Surrogate-model predictions for possibly hypothetical materials (not simulated directly):

Calculations on rhombohedral Ir2RuSc4 in R-3m with ML-DFT-r2SCAN yield a reflectance at a wavelength of 650 nm of 53.6 %.